About these data: all values are estimated by a machine-learned model of the named method and are neither calculated nor measured. Some random noise has been added.

The entry for Tl (0001) in contact with TaN-terminated Ta2N (11-21) (ε-Fe2N structure) across an interface containing Si at an areal density of 7.8 nm^-2 (remark: not checked against measurements) records the ML-r²SCAN work of separation (relaxed, with the impurity staying on whichever surface gives the lower energy) as 0.3 J/m².
At the ML-r2SCAN+rVV10 level, the relaxed work of adhesion for Ag (111)/TaN (001) (rock salt structure) with O at 11.3 atoms per nm² between film and substrate (remark: this method has passed no lab check, and failed one on pairs that react) is 0.8 J/m².
Next is the W (110)/B-terminated HfB2 (0001) (aluminium diboride structure) interface after the addition of C impurities at 1.4e15 cm⁻² (remark: not checked against measurements), where ML-r²SCAN puts the interfacial work of separation (both surfaces relaxed, impurity retained by the one that binds it more strongly) at 1.87 J/m².
At the ML-r2SCAN+rVV10 level, the film-substrate work of separation (including relaxation, with the impurity remaining on the surface where it is more stable) for the Pt3Sn (111)/S-terminated Ti2SC (0001) (211 MAX structure) junction incorporating 8.7e14 Al atoms per square centimetre (remark: this method has passed no lab check, and failed one on pairs that react) is about 2.8 J/m².
For the work of adhesion (energy per area to part the interface into relaxed surfaces, leaving the impurity where the energy is lower) of Ru (0001) on MgO (001) (rock salt structure) with H at a dose of 1.4e15 cm^-2 trapped beneath the film (remark: not checked against measurements), ML-r²SCAN yields 0.31 J/m².
According to ML-r2SCAN+rVV10, the relaxed adhesion energy (work per area to split the interface, minimized over which surface keeps the impurity) for Au (111) bonded to VSi2 (0001) (C40 structure) with F at 11.3 atoms per nm² in between (remark: this method has passed no lab check, and failed one on pairs that react) equals about 0.5 J/m².
